Learned estimates of DFT results for known or invented materials

Calculations on a vanadium-on-Al antisite in VAlO4 (space group I4_1/amd, No. 141) with ML-HSE06 (remark: further charges may be stable) yield a transition level above valence band (0/-1) of 3.72 eV.
With ML-HSE06, we obtain for Ge substituting for P in RuP2 (space group Pnnm, No. 58) (remark: further charges may be stable) a transition level above valence band (0/-1) of 0.26 eV.
With ML-r2SCAN with HSE06 band edges, we obtain for a Se vacancy in Ca9As2Se6 (space group P-31m, No. 162) (remark: further charges may be stable) a transition level above valence band (0/-1) of 1.88 eV.
Calculations on a S-on-Al antisite in AlAgS2 (space group P-4m2, No. 115) with ML-HSE06 (remark: further charges may be stable) yield a transition level above valence band (0/-1) of 0.96 eV.
With ML-HSE06, we obtain for N substituting for O in TaYO4 (space group P2/c, No. 13) (remark: further charges may be stable) a transition level above valence band (0/-1) of 1.96 eV.
With ML-HSE06, we obtain for an Ag vacancy in ZnCuAgSiTe4 (space group I-4, No. 82) (remark: further charges may be stable) a transition level above valence band (0/-1) of 0.04 eV.
With ML-r2SCAN with HSE06 band edges, we obtain for Rb vacancy in Rb2HgO2 (space group I4/mmm) (remark: further charges may be stable) a transition level above valence band (0/-1) of 1.10 eV.
With ML-r2SCAN with HSE06 band edges, we obtain for O substituting for P in γ-MnP4 (remark: further charges may be stable) a transition level above valence band (0/-1) of 1.25 eV.
With ML-r2SCAN with HSE06 band edges, we obtain for N on Sb's site in CdSbS2Cl (space group Pnma) (remark: further charges may be stable) a transition level above valence band (0/-1) of 1.29 eV.
With ML-DD-RSH-CAM, we obtain for an O vacancy in TiCuO3 (space group R-3, No. 148) (remark: further charges may be stable) a transition level above valence band (0/-1) of 3.60 eV.
With ML-HSE06, we obtain for Br substituting for S in enargite-type Cu3PS4 (remark: further charges may be stable) a transition level above valence band (0/-1) of 1.05 eV.
With ML-r2SCAN+rVV10 with HSE06 band edges, we obtain for Cs vacancy in CsIBr2 (space group Pnma) (remark: further charges may be stable) a transition level above valence band (0/-1) of 0.96 eV.